Estimates for ideal, clean interfaces

According to ML-predicted r2SCAN+rVV10, cubic CsPbCl3(100) grown on cubic Ge(100) has an interfacial work of separation of 0.38 J/m^2.